Estimates, from a fitted model

# ML-estimated lattice constant a [Å]; ML-estimated average volume per atom [Å³]; ML-estimated ΔH_f [eV/atom]; ML-estimated bulk modulus [GPa]
As₂In₃Pd₂Pt (P-4m2): 5.839, 19.04, -0.47, 106
ZrNi₂Si₂C (P4/mmm): 3.603, 12.45, -0.62, 174
Zr₅Al₀.₇₅Si₂.₂₅ (P6₃/mcm): 8.00, 19.35, -0.82, 122
CrCuTe₂ (R3m): 4.051, 23.1, -0.31, 53
Zr2Pd3Co (Fd-3m): 7.15, 16.12, -0.64, 169
CeCr₂Si₂N (P4/mmm): 3.963, 14.28, -0.76, 142
TmZnSbO (R-3m): 3.986, 19.16, -1.82, 80
SmFe₁₀.₄₄Mo₁.₅₆ (I4/mmm): 8.55, 13.62, 0.01, 140
Mn2Yb (Fd-3m): 7.44, 18.05, -0.11, 68
Fe0.25Co0.75ReO4 (P42/mnm): 5.505, 11.26, -1.61, 172
In₀.₉₇₃Te₀.₉₉S₀.₀₁ (Fm-3m): 6.55, 29.5, -0.40, 39.7
NdV₂Zn₁₀ (I4/mmm): 8.59, 15.84, -0.19, 97
KVWO₆ (Fd-3m): 9.95, 14.93, -2.33, 59
Ce3In0.98Ga0.02O0.87 (Pm-3m): 4.996, 25.5, -1.42, 68
GeTaF (P63mc): 3.874, 15.09, -1.36, 126
CsCuSe (P4/nmm): 4.641, 30.2, -0.82, 23.2